Properties predicted by machine learning for real and hypothetical materials

1. GeSc2Se4 (Fd-3m, cubic), Mg at the Sc position (Mg_{Sc}), growth conditions giving the lowest defect formation energy: ML-r²SCAN+rVV10 with HSE06 band edges (remark: further charges may be stable) formation energy with the Fermi level at midgap -0.32 eV
2. AlIn3P4 (P-43m, cubic), Ni at the In position (Ni_{In}): an ML model of the study of a defect (r²SCAN+rVV10, against HSE06's band edges) (remark: further charges may be stable) defect formation energy at mid-gap under the most favorable growth conditions 1.87 eV
3. alumotantite (AlO4Ta), Ti at the Al position (Ti_{Al}): an ML model of the study of a defect (r²SCAN, against HSE06's band edges) (remark: further charges may be stable) defect formation energy at mid-gap under the most favorable growth conditions -0.88 eV
4. As3S6Tb (P21/m, monoclinic), P at the S position (P_{S}), growth conditions giving the lowest defect formation energy: ML-r²SCAN+rVV10 with HSE06 band edges (remark: further charges may be stable) formation energy with the Fermi level at midgap 1.16 eV
5. Cs5O5Sb (Pna21, orthorhombic), F at the O position (F_{O}), growth conditions giving the lowest defect formation energy: ML-r²SCAN with HSE06 band edges (remark: further charges may be stable) formation energy with the Fermi level at midgap 0.25 eV
6. LiMoO4Rb (Cc, monoclinic), N at the O position (N_{O}), growth conditions giving the lowest defect formation energy: ML-r²SCAN with HSE06 band edges (remark: further charges may be stable) formation energy with the Fermi level at midgap 3.02 eV
7. Mg2Sn (Fm-3m), interstitial H: an ML model of the study of a defect (r²SCAN, against HSE06's band edges) (remark: further charges may be stable) defect formation energy at mid-gap under the most favorable growth conditions 1.48 eV
8. InO8Rb4Y3 (R-3m, rhombohedral), Sr at the Rb position (Sr_{Rb}), growth conditions giving the lowest defect formation energy: ML-r²SCAN with HSE06 band edges (remark: further charges may be stable) formation energy with the Fermi level at midgap 0.22 eV
9. Au3NbTe4 (P-43m, cubic), Br at the Te position (Br_{Te}), growth conditions giving the lowest defect formation energy: ML-r²SCAN+rVV10 with HSE06 band edges (remark: further charges may be stable) formation energy with the Fermi level at midgap 1.71 eV
10. BiClO (P4/nmm, tetragonal), S at the Cl position (S_{Cl}), growth conditions giving the lowest defect formation energy: ML-r²SCAN+rVV10 with HSE06 band edges (remark: further charges may be stable) formation energy with the Fermi level at midgap 0.87 eV
11. Ca2FMnO2 (R-3m, rhombohedral), F antisite on the O site (F_{O}), growth conditions giving the lowest defect formation energy: ML-r²SCAN with HSE06 band edges (remark: further charges may be stable) formation energy with the Fermi level at midgap 1.00 eV
12. monoclinic ordered Sm2Se0.5S2.5 (No. 12), aluminum incorporated on the samarium sublattice, at the allowed chemical potentials that minimize its formation energy: ML-r²SCAN with HSE06 band edges (remark: further charges may be stable) formation energy with the Fermi level at midgap 0.92 eV
13. Li2N2Ti (P42/nmc, tetragonal), vacant N site (Va_{N}), growth conditions giving the lowest defect formation energy: ML-r²SCAN with HSE06 band edges (remark: further charges may be stable) formation energy with the Fermi level at midgap 0.66 eV
14. NaO3P (P-1, triclinic), C at the O position (C_{O}), growth conditions giving the lowest defect formation energy: ML-r²SCAN with HSE06 band edges (remark: further charges may be stable) formation energy with the Fermi level at midgap 3.83 eV
15. O9Sc2W2 (P-1, triclinic), vacant O site (Va_{O}), growth conditions giving the lowest defect formation energy: ML-r²SCAN with HSE06 band edges (remark: further charges may be stable) formation energy with the Fermi level at midgap -0.37 eV
16. AsBaSe3 (P21/c, monoclinic), Ga at the Se position (Ga_{Se}), growth conditions giving the lowest defect formation energy: ML-r²SCAN+rVV10 with HSE06 band edges (remark: further charges may be stable) formation energy with the Fermi level at midgap 2.63 eV
17. As2MgSi (I-42d, tetragonal), O at the As position (O_{As}), growth conditions giving the lowest defect formation energy: ML-r²SCAN with HSE06 band edges (remark: further charges may be stable) formation energy with the Fermi level at midgap 2.42 eV
18. Sb2Se3 (Pnma, orthorhombic), Er at the Sb position (Er_{Sb}), growth conditions giving the lowest defect formation energy: ML-r²SCAN+rVV10 with HSE06 band edges (remark: further charges may be stable) formation energy with the Fermi level at midgap 0.35 eV
19. Ba2Nb2O7 (Cmc21, orthorhombic), N at the O position (N_{O}), growth conditions giving the lowest defect formation energy: ML-r²SCAN with HSE06 band edges (remark: further charges may be stable) formation energy with the Fermi level at midgap 2.27 eV
20. La2S5Sn (Pbam, orthorhombic), Zn at the Sn position (Zn_{Sn}), growth conditions giving the lowest defect formation energy: ML-r²SCAN with HSE06 band edges (remark: further charges may be stable) formation energy with the Fermi level at midgap 1.60 eV
21. AgCu15S23Ta2Ti4 (P-1, triclinic), Zr at the Ti position (Zr_{Ti}): an ML model of the study of a defect (r²SCAN, against HSE06's band edges) (remark: further charges may be stable) defect formation energy at mid-gap under the most favorable growth conditions 0.21 eV
22. RaTe2O6 (Cmcm), Sb on Te's site: an ML model of the study of a defect (r²SCAN, against HSE06's band edges, with one trapped carrier's self-interaction removed) (remark: further charges may be stable) defect formation energy at mid-gap under the most favorable growth conditions 0.68 eV
23. Ba2O7V2 (P-1, triclinic), Ti at the vanadium position (Ti_{V}): an ML model of the study of a defect (r²SCAN, against HSE06's band edges) (remark: further charges may be stable) defect formation energy at mid-gap under the most favorable growth conditions 1.18 eV
24. BaMgTe2 (Pnma, orthorhombic), La at the Ba position (La_{Ba}), growth conditions giving the lowest defect formation energy: ML-r²SCAN+rVV10 with HSE06 band edges (remark: further charges may be stable) formation energy with the Fermi level at midgap -0.44 eV
25. 1:2 ordered perovskite Ba3MgNb2O9, substitutional Sm on the Mg site, at the defect's most favorable μ limit: ML-r²SCAN with HSE06 band edges (remark: further charges may be stable) formation energy with the Fermi level at midgap -0.66 eV
26. CuHg2InSe4 (Cm, monoclinic), interstitial P (P_{i}): an ML model of the study of a defect (r²SCAN+rVV10, against HSE06's band edges) (remark: further charges may be stable) defect formation energy at mid-gap under the most favorable growth conditions 1.61 eV
27. BiNbO4 (P-1, triclinic), interstitial H (H_{i}): an ML model of the study of a defect (r²SCAN, against HSE06's band edges) (remark: further charges may be stable) defect formation energy at mid-gap under the most favorable growth conditions 0.23 eV
28. Ca2Li4MgN6Si2 (C2/m, monoclinic), O at the N position (O_{N}), growth conditions giving the lowest defect formation energy: ML-r²SCAN with HSE06 band edges (remark: further charges may be stable) formation energy with the Fermi level at midgap 0.70 eV
29. Cd4TeSeS2 (I-42m), In on Cd's site, in the growth that favours it most: ML-r²SCAN+rVV10 with HSE06 band edges (remark: further charges may be stable) formation energy with the Fermi level at midgap -0.37 eV
30. N3Sr2V (C2/c, monoclinic), vacant Sr site (Va_{Sr}), growth conditions giving the lowest defect formation energy: ML-r²SCAN with HSE06 band edges (remark: further charges may be stable) formation energy with the Fermi level at midgap 2.53 eV
31. Hf3O8Sn (I-42m, tetragonal), native Sn interstitial (Sn_{i}), growth conditions giving the lowest defect formation energy: ML-r²SCAN with HSE06 band edges (remark: further charges may be stable) formation energy with the Fermi level at midgap 4.26 eV
32. AgBiP2Se6 (P312), interstitial H, in the growth that favours it most: ML-r²SCAN with HSE06 band edges (remark: further charges may be stable) formation energy with the Fermi level at midgap 1.31 eV